Estimated by a model fitted to DFT

[ML-predicted HSE] wurtzite AlN (space group P6_3mc), sulfur–yttrium complex (S_N–Y_Al) (remark: shallow levels aren't counted): (0/−) acceptor level above the valence band = 5.6 eV
[ML-predicted HSE] anatase TiO2 (space group I4_1/amd), arsenic–strontium complex (As_O–Sr_Ti) (remark: shallow levels aren't counted): (0/−) acceptor level above the valence band = 2.7 eV
[ML-HSE] alpha-quartz SiO2, hydrogen–sodium complex (H_i–Na_i) (remark: shallow levels aren't counted): (2+/0) transition level above the valence band = 3.68 eV
[surrogate HSE] polar orthorhombic HfO2 (space group Pca2_1), nickel–sulfur complex (Ni_Hf–S_O) (remark: shallow levels aren't counted): (3−/4−) transition level above the valence band = 5.95 eV
[ML-predicted HSE] monoclinic ZrO2 (space group P2_1/c), carbon–tellurium complex (C_O–Te_O) (remark: shallow levels aren't counted): (4+/2+) transition level above the valence band = 2.7 eV
[ML-HSE] B4 ZnO, rhenium–nickel complex (Re_Zn–Ni_i) (remark: shallow levels aren't counted): (2+/+) double donor level above the valence band = 1.87 eV
[ML-estimated HSE] hafnon (HfSiO4), silver–yttrium complex (Ag_Hf–Y_Hf) (remark: shallow levels aren't counted): (3−/4−) transition level above the valence band = 2.58 eV
[ML-estimated HSE] alpha-quartz GeO2, zinc–manganese complex (Zn_Ge–Mn_i) (remark: shallow levels aren't counted): (0/−) acceptor level above the valence band = 4.01 eV
[ML-HSE] HfZrO4 (space group Pc), Be on Hf's site next to Y on Zr's site, an ordered alloy (remark: shallow levels aren't counted): (−/3−) transition level above the valence band = 1.78 eV
[ML-predicted HSE] tungstenite (WS2) (space group P6_3/mmc), rhenium–zirconium complex (Re_W–Zr_W) (remark: shallow levels aren't counted): (0/−) acceptor level above the valence band = 0.09 eV
[surrogate HSE] zircon (ZrSiO4), arsenic–niobium complex (As_Zr–Nb_Si) (remark: shallow levels aren't counted): (2+/0) transition level above the valence band = 3.21 eV
[surrogate HSE] β-Si3N4 (space group P6_3/m), magnesium–potassium complex (Mg_Si–K_i) (remark: shallow levels aren't counted): (0/−) acceptor level above the valence band = 0.91 eV
[ML-HSE] diamond cubic Si (space group Fd-3m), Sc on Si's site next to interstitial Ni (remark: shallow levels aren't counted): (+/0) donor level above the valence band = 0.29 eV
[ML-estimated HSE] α-Al2O3, carbon–copper complex (C_Al–Cu_i) (remark: shallow levels aren't counted): (2+/+) double donor level above the valence band = 4.04 eV
[ML-HSE] Ge-I, platinum–copper complex (Pt_Ge–Cu_i) (remark: shallow levels aren't counted): (0/−) acceptor level above the valence band = 0.45 eV
[surrogate HSE] 2H-WSe2 (space group P63/mmc), Ga on W's site next to Na on W's site (remark: shallow levels aren't counted): (2−/3−) triple acceptor level above the valence band = 1.02 eV
[surrogate HSE] wurtzite GaN, indium–vacancy complex (In_Ga–V_Ga) (remark: shallow levels aren't counted): (−/2−) double acceptor level above the valence band = 1.85 eV
[estimated HSE] 4H-SiC, chlorine–silicon complex (Cl_C–Si_i) (remark: shallow levels aren't counted): (3+/+) transition level above the valence band = 0.43 eV
[ML-HSE] cubic GaSb, arsenic–vacancy complex (As_Sb–V_Ga) (remark: shallow levels aren't counted): (−/2−) double acceptor level above the valence band = 0.27 eV
[estimated HSE] rock-salt MgO, gallium–chlorine complex (Ga_Mg–Cl_i) (remark: shallow levels aren't counted): (+/0) donor level above the valence band = 3.75 eV
[ML-predicted HSE] beta-Ga2O3 (space group C2/m), As on O's site next to Sn on Ga's site (remark: shallow levels aren't counted): (4+/2+) transition level above the valence band = 1.23 eV
[ML-predicted HSE] c-BAs, hafnium–tin complex (Hf_B–Sn_B) (remark: shallow levels aren't counted): (+/0) donor level above the valence band = 1.82 eV
[estimated HSE] bixbyite In2O3 (space group Ia-3), Li on In's site next to interstitial Na (remark: shallow levels aren't counted): (0/−) acceptor level above the valence band = 0.77 eV
[surrogate HSE] zinc-blende GaAs (space group F-43m), carbon–tantalum complex (C_As–Ta_Ga) (remark: shallow levels aren't counted): (+/0) donor level above the valence band = 0.89 eV